Formula; Theory; Unrelaxed work of separation W_sep [J m-2]
monolayer PtTe2 on Pb(111); ML-r2SCAN+rVV10; 0.53
titanium carbide (100)/1L gallium telluride junction; ML-r2SCAN+rVV10; 0.36
1T-TaSe₂/1L bismuth telluride junction; ML-r2SCAN+rVV10; 0.27
tantalum nitride (100)/1L WSi₂N₄ junction; ML-r2SCAN+rVV10; 0.76